Machine-learning estimates, not calculations

{"formula": "aluminum nitride", "case": "defect pair of boron replacing aluminum and arsenic replacing nitrogen", "xc": "ML-HSE06", "remark": "shallow levels aren't counted", "(2+/1+) defect level above the top of the valence band [eV]": 1.19}
{"formula": "gallium arsenide", "case": "defect pair of a vacant arsenic site and titanium replacing gallium", "xc": "ML-estimated HSE06", "remark": "shallow levels aren't counted", "(1-/2-) defect level above the top of the valence band [eV]": 1.31}